Predictions of a model fitted to DFT

crystal & space group & system & method & remark & result \\
\hline
HfZnCo$_2$ & P4/mmm, tetragonal & (111) surface & ML-r2SCAN meta-GGA & - & E$_{surf}$ 2.19 J/m^2 \\
amorphous Si48B40Ga12 oxynitride with 25% N & - & - & ML-r²SCAN with HSE06's shift & a learned potential made the glass; this method failed a lab check & estimated E$_{Tauc}$ 5.32 eV \\